Machine-learning estimates, not calculations

estimated HSE06 run on wurtzite AlN, carbon on the nitrogen site paired with molybdenum in place of one aluminum atom (remark: shallow levels aren't counted) finished: position of the +1/0 level above the VBM = 2.75 eV
surrogate HSE06 run on c-In2O3, Fe substituting for In as a nearest neighbour of an extra Li atom between lattice sites (remark: shallow levels aren't counted) finished: ε(+1/0) referenced to the valence band edge = 1.9 eV
ML-predicted HSE06 run on beta-SiC, interstitial N as a nearest neighbour of interstitial Be finished: binding energy (positive if they attract) (Fermi level at the valence band's top) = 0.25 eV
ML-predicted HSE06 run on wurtzite ZnO, nearest-neighbour pair of Ga at a site normally held by Zn and the Fe_Zn substitutional defect finished: energy lowering upon pairing, Fe_Zn(0) + Ga_Zn(+1) → Fe_Zn–Ga_Zn(+1) = 0.02 eV
surrogate HSE06 run on hexagonal La2O3 (P-3m1), nearest-neighbour pair of a single C atom replacing La and one C atom in place of a host La atom (remark: shallow levels aren't counted) finished: (-4/-6) level measured from the valence band maximum = 4.58 eV
surrogate HSE06 run on silicon, Se at a site normally held by Si paired with Pd at a site normally held by Si at nearest-neighbour distance finished: equilibrium binding energy at the valence band's top = 0.65 eV
surrogate HSE06 run on ZB GaAs, nearest-neighbour pair of substitutional Ba on the Ga site and a single Se atom replacing As (remark: shallow levels aren't counted) finished: ε(+1/0) referenced to the valence band edge = 0.07 eV
ML-estimated HSE06 run on zinc-blende GaP (F-43m), Na at a Ga site next to a Mn interstitial finished: binding energy (positive if they attract) (Fermi level at the valence band's top) = 1.48 eV
ML-predicted HSE06 run on fluorite CaF2, F_i interstitial beside substitutional indium on the calcium sublattice finished: fixed-charge binding energy for In_Ca(+1) + F_i(0) → In_Ca–F_i(+1) = 0.03 eV
surrogate HSE06 run on monoclinic ZrO2, Ba_Zr-Mo_Zr complex (remark: shallow levels aren't counted) finished: transition level below conduction band (-2/-3) = 0.28 eV
estimated r2SCAN run on GeO2 (P3121), W atom at an interstitial site, q = +6, α-quartz finished: energy barrier for diffusion (excluding formation) = 1.8 eV
surrogate HSE06 run on zinc-blende ZnS, complex of N replacing a S atom and P replacing a S atom finished: pair binding energy at total charge 0 = 1.1 eV
ML-r2SCAN run on HfO2, +2 state of interstitial Cr, polar orthorhombic finished: diffusion barrier = 2.72 eV
estimated HSE06 run on hafnon, HfSiO4, N_O substitutional defect adjacent to Mg on the Si sublattice (remark: shallow levels aren't counted) finished: position of the +4/+3 level above the VBM = 1.02 eV
ML-predicted HSE06 run on beta-Si3N4 (P63/m), Si_N-Mn_i pair finished: binding energy with pair and constituents neutral = 2.66 eV
ML-HSE06 run on rock-salt MgO, substitutional boron on the magnesium sublattice next to selenium in place of one oxygen atom finished: binding energy of the -1 complex = 1.78 eV